Ba<sub>2</sub>In<sub>2</sub>Au<sub>15</sub> (R-3m, no. 166) by ML-r²SCAN => interband ε2 (5 eV) 5.00
BaGa<sub>2</sub>Se<sub>4</sub> (I422, no. 97) by ML-r²SCAN => r2SCAN gap without the coupling 2.35 eV